Output of a DFT surrogate for known or invented materials (not first-principles results).

compound; symmetry; theory; largest atomic moment [μB]
Y7Mn4Be3Ga5Si5; P-3; ML-r2SCAN meta-GGA; 3.58
Ti2CoIn3; P4/mmm; ML-r2SCAN meta-GGA; 1.43
triclinic cobalt indium germanide Co3InGe3; P-1, no. 2; ML-r2SCAN meta-GGA; 0.77
Co4Te3Se3O16; P-1; ML-r²SCAN+U; 2.62